Learned estimates of DFT results for materials that may not exist (not first-principles results)

| Crystal | Theory | Remark | Ideal work of separation (W_sep) [J/m^2] |
|---|---|---|---|
| B-ended aluminium diboride-structured tantalum diboride (0001) covered by indium(101) | ML-r2SCAN+rVV10 | this method failed a lab check | 1.62 |
| Mo-ended CuAl2-structured dimolybdenum boride (001) covered by rhenium(0001) | ML-r2SCAN+rVV10 | this method failed a lab check | 5.70 |
| Pd(001) on NbSi2(11−21) (C40 structure) | ML-r2SCAN+rVV10 | this method failed a lab check | 4.56 |
| MnP-structured palladium monosilicide (111) covered by vanadium(110) | ML-r2SCAN+rVV10 | this method failed a lab check | 4.16 |
| zirconia(001) (tetragonal zirconia type) covered by titanium nitride (001) | ML-r2SCAN+rVV10 | this method failed a lab check | 1.19 |
| BaO-ended cubic perovskite-structured barium stannate (001) covered by molybdenum(110) | ML-r2SCAN+rVV10 | this method failed a lab check | 0.95 |
| Re(0001) on KCl(001) (rock salt structure) | ML-r2SCAN+rVV10 | this method failed a lab check | 0.43 |
| TiSi-ended Mn5Si3-structured pentatitanium trisilicide (10−11) covered by iridium(001) | ML-r2SCAN+rVV10 | this method failed a lab check | 5.51 |
| Mo-ended cubic perovskite-structured strontium molybdate(IV) (001) covered by aluminum(001) | ML-r2SCAN+rVV10 | this method failed a lab check | 2.02 |
| rock salt-structured niobium carbide (110) covered by rhodium(001) | ML-r2SCAN+rVV10 | this method failed a lab check | 5.07 |
| V-ended 211 MAX-structured vanadium aluminum carbide (0001) covered by iridium(001) | ML-r2SCAN+rVV10 | this method failed a lab check | 6.59 |
| delafossite-structured copper aluminum oxide (01−12) covered by cadmium(0001) | ML-r2SCAN+rVV10 | this method failed a lab check | 0.65 |